Compound	Functional	Remark	ΔE_v (film relative to the substrate) [eV]
Cr2O3(0001) on an Ag3PO4(100) substrate	ML-r²SCAN+rVV10 with HSE06 band edges	-	-0.28
SmSF(001) on an InGaP2(100) [zincblende (110)] substrate	ML-r²SCAN+rVV10 with HSE06 band edges	4f levels left out	-1.72
InSb(110) on a CuInSe2(101) substrate	ML-r²SCAN+rVV10 with HSE06 band edges	-	0.59
Ca4P2O(001) on a GaSe(0001) (P6_3/mmc) substrate	ML-r²SCAN+rVV10 with HSE06 band edges	-	1.16
SrS(100) on a Cu3VSe4(100) substrate	ML-r²SCAN+rVV10 with HSE06 band edges	-	-0.36
InAs(110) on a SnTe(100) substrate, coincidence cell 2	ML-r²SCAN+rVV10 with HSE06 band edges	-	-0.75
RuIn3(001) on a SrN6(011) substrate	ML-r²SCAN+rVV10 with HSE06 band edges	-	3.09
InGaSb2(100) [zincblende (110)] on a CaI2(0001) substrate	ML-r²SCAN+rVV10 with HSE06 band edges	-	2.50
MgF2(100) on a La4Ti3O12(01-12) substrate	ML-r²SCAN+rVV10 with HSE06 band edges	-	-3.31
Si(111) on a NiO(100) substrate	ML-r²SCAN+rVV10 with HSE06 band edges	-	1.80
I41/amd BaCu2O2(100) on F-43m InP(100), fit 2	ML-r²SCAN+rVV10 with HSE06 band edges	-	-0.35
PdSe2(001) on a MgGeP2(001) substrate	ML-r²SCAN+rVV10 with HSE06 band edges	-	0.68
P3121 BaZnO2(10-10) on Pbam Ca2SnO4(010)	ML-r²SCAN+rVV10 with HSE06 band edges	-	0.72
Ge2ON2(110) on a Ge(110) substrate, coincidence cell 2	ML-r²SCAN+rVV10 with HSE06 band edges	-	-2.90
Pbam Ca2SnO4(010) on P-3m1 SrMg2As2(0001), fit 2	ML-r²SCAN+rVV10 with HSE06 band edges	-	-2.93
Ba3P2O8(0001) on a ZnCr2O4(100) substrate	ML-r²SCAN+rVV10 with HSE06 band edges	-	0.54